## Cu₃SrRa₂NO₂ [P-1, #2], at T = 300 K
ML-DFT-r2SCAN results
lattice thermal conductivity without isotope scattering: 1.8 W/(m K)